Surrogate-model predictions (not simulated directly).

We ran ML-r2SCAN with HSE06 band edges on Cl on O's site in Ca2ZnO3 [Cmc21] (in the growth that favours it most) (remark: further charges may be stable) and found that its defect formation enthalpy with the Fermi energy at midgap is 0.3 eV.